Approximate values: calculated results with some random noise added.

For the Co Σ5(100) twist GB with interstitial F at site 3 and with C and B substituted at the loose and tight sites respectively, approximate r²SCAN gives the segregation energy normalised per defect as about -1.32 eV.
For a system consisting of diffusion of Rh-site Pt via Rh vacancies in fcc Rh, the approximate r²SCAN highest transition state energy for dopant hopping is about 1.82 eV.
In the case of the Al0.3125Ga0.6875As0.125Sb0.875/indium arsenide heterojunction on InAs(001), the hole barrier from Al0.3125Ga0.6875As0.125Sb0.875 into InAs from approximate HSE06 with spin–orbit coupling is 0.23 eV.
The approximate HSE06 prediction for the ΔE_seg (In0.5Ga0.5As bulk → interface) of interstitial Cu at the In0.5Al0.5As/In0.5Ga0.5As(001) interface (1.44×10¹⁴ per cm²) is about 0.12 eV.
If approximate PBE0 is used for substitutional Zn on the Al site neighboring a H interstitial defect in wurtzite AlN, the resulting (0/+1) donor level above the valence band is 0.32 eV.
The hole barrier from Ba5Ta4O15 into Mg3Nb6O11 that approximate r2SCAN+rVV10 with HSE06 band edges assigns to a hexagonal perovskite Ba5Ta4O15(0001)/trigonal Mg3Nb6O11(0001) junction is about -3.70 eV.
If you need the electron barrier from SiH into GaS for GaS on SiH, approximate r2SCAN+rVV10 with HSE06 band edges gives about -1.15 eV.
Checked the approximate r²SCAN 3D migration barrier for diffusion of Co-site Ta via Co vacancies in fluorite-type CoSi2 and got 2.61 eV.
With the approximate r2SCAN+rVV10 with HSE06 band edges functional, the electron barrier from PbTiO3 into Ge for a cubic germanium(100)/tetragonal lead titanate (100) junction works out to about -0.05 eV.
